# Machine-learning estimates for materials that may not exist

Within ML-r²SCAN+rVV10, C8H16N2S4 (P21/c) is found to have an energy of formation of -0.09 eV per atom. amorphous titanium-iron-carbon-oxygen (44 at.% Ti, 15 at.% Fe, 35 at.% C and 6 at.% O, 2.474 g/cm3) was studied in ML-r²SCAN+rVV10 (remark: a learned potential made the glass), where its Young's modulus equals 218 GPa. Within ML-r2SCAN meta-GGA, the SrGeN2(100) surface (Pnnm) (from the bulk band edges) is found to have an ionization potential of 3.91 eV. Within ML-HSE06 hybrid DFT, BaCdSnSb2 (Amm2) is found to have a predicted band gap of 0.08 eV. HfRh4Zn3 (P4/mmm) was studied in ML-r2SCAN meta-GGA, where its energy of formation equals -0.70 eV per atom. Li4In3GaTe8 (I-42d) was studied in ML-r²SCAN, without spin-orbit coupling, over all directions, where its mean electron mass equals 0.31 electron masses. N on Zn's site in Zn4Sb6ON12 (P-1) was studied in ML-HSE06 hybrid DFT (remark: further charges may be stable), where its transition level above valence band (0/-1) equals 1.66 eV. Gd3Si5/Ge(001) was studied in ML-r²SCAN with HSE06 band edges (remark: this method failed a lab check; 4f levels left out), where its electron barrier equals 0.27 eV. TaW4Si10 (I4/mmm) was studied in ML-r2SCAN meta-GGA, where its energy of formation equals -0.32 eV per atom. Within ML-r²SCAN+U, ordered Ba0.75Ca0.25MnBiSbO6 (Pmm2) is found to have a hole mass of 6.8 m_e. Within an ML model of a learned potential, amorphous arsenic-tellurium (21 at.% As and 79 at.% Te) is found to have a density of 5.67 g/cm³. Nb replacing Si (Nb_Si) in ordered BeGe0.5Si0.5As2 (I-4) was studied in ML-r²SCAN with HSE06 band edges (remark: further charges may be stable), where its transition level above valence band (+1/0) equals 0.28 eV.